Calculated results with some random noise added

Formula	Symmetry	Case	Theory	Pair binding energy (C_O(-2) + Sc_Zr(-1) → C_O–Sc_Zr(-3)) [eV]
monoclinic ZrO2	P21/c	nearest-neighbour configuration of Sc occupying one Zr site and C at a site normally held by O	approximate HSE06	-0.77